Approximate values from a learned model for real and hypothetical materials (not first-principles results).

- Mn2Nb36AsP21 [P1, No. 1]: ML-r2SCAN meta-GGA Drude plasma energy ħΩ_p 1.8 eV